Task: estimate the ML-r2SCAN meta-GGA result for Ca5Ti2O10 (space group Cc).
Answer: cohesive energy of the solid 5.9 eV per atom

Q: What does ML-r2SCAN meta-GGA give for GaNi16Sr2 (space group R3m)?
A: The cohesive energy of the solid is 4.3 eV per atom.

Q: What does ML-r2SCAN meta-GGA give for AgBi2SeTi8 (space group C2/m)?
A: The cohesive energy of the solid is 4.2 eV per atom.

Task: estimate the ML-r2SCAN+rVV10 result for BaNa4P2 (space group R-3m).
Answer: cohesive energy of the solid 2.7 eV per atom

Task: estimate the ML-r2SCAN+rVV10 result for Rb3MgSc3Se4S3 (space group Imm2).
Answer: cohesive energy of the solid 4.5 eV per atom

Q: What does ML-r2SCAN+rVV10 give for Ga8Mg8P9S2N9O4 (space group P-1)?
A: The cohesive energy of the solid is 4.4 eV per atom.

Task: estimate the ML-r2SCAN meta-GGA result for Ca5Al3Te2Pd5 (space group P4/nmm).
Answer: cohesive energy of the solid 4.1 eV per atom

Q: What does ML-r2SCAN meta-GGA give for Ba3Er4Zr3Ge13S27O14 (space group P-1)?
A: The cohesive energy of the solid is 5.0 eV per atom.

Task: estimate the ML-r2SCAN meta-GGA result for Zr2Y2Ba3Ge16N28 (space group Cmm2).
Answer: cohesive energy of the solid 4.9 eV per atom

Q: What does ML-r2SCAN+rVV10 give for Al2CaGeS6 (space group P1)?
A: The cohesive energy of the solid is 4.5 eV per atom.

Q: What does ML-r2SCAN meta-GGA give for Pd3Zr4 (space group I4/mmm)?
A: The cohesive energy of the solid is 5.6 eV per atom.

Q: What does ML-r2SCAN meta-GGA give for Y2Te3O12 (space group C2/c)?
A: The cohesive energy of the solid is 4.7 eV per atom.

Task: estimate the ML-r2SCAN+rVV10 result for C16H20CoO10 (space group P-1).
Answer: cohesive energy of the solid 4.9 eV per atom

Task: estimate the ML-r2SCAN meta-GGA result for Sr3Pd2Au2Si4 (space group Immm).
Answer: cohesive energy of the solid 4.3 eV per atom

Q: What does ML-r2SCAN meta-GGA give for KSn2Sb2 (space group R-3m)?
A: The cohesive energy of the solid is 2.7 eV per atom.

Task: estimate the ML-r2SCAN+rVV10 result for Pd4Sc10CsS24 (space group P2/m).
Answer: cohesive energy of the solid 5.0 eV per atom

Task: estimate the ML-r2SCAN meta-GGA result for Cu2CrIr3 (space group P4/mmm).
Answer: cohesive energy of the solid 5.4 eV per atom

Q: What does ML-r2SCAN meta-GGA give for YGeO3 (space group Cc)?
A: The cohesive energy of the solid is 6.0 eV per atom.

Q: What does ML-r2SCAN meta-GGA give for Al16Pd7Mo6 (space group Fm-3m)?
A: The cohesive energy of the solid is 4.7 eV per atom.

Q: What does ML-r2SCAN meta-GGA give for HgCuMn (space group Amm2)?
A: The cohesive energy of the solid is 2.5 eV per atom.

Q: What does ML-r2SCAN meta-GGA give for AlMgBi2O6 (space group P2_1/c)?
A: The cohesive energy of the solid is 4.7 eV per atom.

Task: estimate the ML-r2SCAN meta-GGA result for Sr5GdScAlMo6O18 (space group P1).
Answer: cohesive energy of the solid 6.0 eV per atom

Q: What does ML-r2SCAN meta-GGA give for AuMn (space group P-6m2)?
A: The cohesive energy of the solid is 3.5 eV per atom.

Q: What does ML-r2SCAN meta-GGA give for LaTeSb2 (space group P4/nmm)?
A: The cohesive energy of the solid is 3.9 eV per atom.